Calculated results with some random noise added

Q: What does approximate hybrid DFT (HSE06) give for a nearest-neighbor V(N)–P(N) pair in GaN (gallium nitride)?
A: The transition level above valence band (0/-1) is 3.02 eV.

Task: estimate the approximate hybrid DFT (HSE06) result for C on N's site next to C on N's site in wurtzite AlN (P63mc).
Answer: transition level above valence band (-1/-2) 2.39 eV

Q: What does approximate hybrid DFT (HSE06) give for N on O's site next to interstitial F in monoclinic HfO2 (P21/c) (remark: N_O–F_i(+4) can rearrange into a lower defect; the host may rearrange around N_O–F_i(+4); N_O–F_i(+3) can rearrange into a lower defect; the host may rearrange around N_O–F_i(+3); N_O–F_i can rearrange into a lower defect)?
A: The transition level above valence band (+4/+3) is 1.11 eV.

Task: estimate the approximate hybrid DFT (HSE06) result for Hf on Si's site next to interstitial F in alpha-quartz SiO2 (P3221) (remark: the host may rearrange around Hf_Si–F_i(0); Hf_Si–F_i can rearrange into a lower defect).
Answer: transition level above valence band (0/-1) 1.63 eV

Q: What does approximate hybrid DFT (HSE06) give for Hf on Al's site in theta-Al2O3 (C2/m)?
A: The transition level above valence band (+1/0) is 5.33 eV.

Q: What does approximate hybrid DFT (HSE06) give for a nearest-neighbor Ti(Hf)–Al(Hf) pair in monoclinic ordered Hf0.5Zr0.5O2 (No. 7) (chemically ordered alloy) (remark: Al_Hf–Ti_Hf can rearrange into a lower defect)?
A: The transition level above valence band (-2/-3) is 5.3 eV.